Approximate values: calculated results with some random noise added.

For orthorhombic AuSn4 (001)/cubic TbZn (111), approximate r²SCAN+rVV10 gives the work of separation (WoS) as about 2.14 J m⁻².
Q: What is the approximate r²SCAN+rVV10 interfacial cleavage energy for Os(0001) on ReB2(11−20) (rhenium diboride structure)? A: 5.65 J m⁻².
The value we adopt for the approximate r²SCAN+rVV10 work of separation (WoS) of P2/c MgWO4(010) on I41/a SrMoO4(101) is about 0.75 J m⁻².
We report the approximate r²SCAN+rVV10 work of separation (WoS) for hexagonal WC (10-11)/orthorhombic MgB4 (100) (remark: this method failed a lab check: work of separation) as about 3.70 J m⁻².
What does approximate r²SCAN+rVV10 give for the work of separation (WoS) of cubic SrTiO3 (110)/rhombohedral AgInO2 (01-12)? 1.36 J m⁻².
For reference, the approximate r²SCAN+rVV10 work of separation (WoS) for rhombohedral Bi (0001)/hexagonal Zn (0001) is about 0.52 J m⁻².
When orthorhombic Ru2Si (001)/InSe (0001) (P6_3/mmc) (remark: this method failed a lab check: work of separation) is treated with approximate r²SCAN+rVV10, the work of separation (WoS) is about 1.38 J m⁻².
Our approximate r²SCAN+rVV10 estimate of the work of separation (WoS) for hexagonal LaBr3 (10-10)/orthorhombic GeSe (100) is about 0.1 J m⁻².
In this work, the work of separation (WoS) for orthorhombic PtSi (101)/cubic LaAlO3 (110) (remark: this method failed a lab check: work of separation) at the approximate r²SCAN+rVV10 level is 1.78 J m⁻².
For Fm-3m Co2FeGa(100) on P4/nmm PbBrF(001) (remark: this method failed a lab check: work of separation), we find the approximate r²SCAN+rVV10 work of separation (WoS) to be about 1.39 J m⁻².
The predicted work of separation (WoS) for cubic LaMg (111)/cubic HfO2 (111) (remark: this method failed a lab check: work of separation), using approximate r²SCAN+rVV10, is about 1.32 J m⁻².
For trigonal Ti2O (01-11)/orthorhombic ScGe (010), we find the approximate r²SCAN+rVV10 work of separation (WoS) to be 2.27 J m⁻².
System: Pm-3m ScPt3(100) on Pnma Nb2C(011); functional: approximate r²SCAN+rVV10; work of separation (WoS): 3.69 J m⁻².
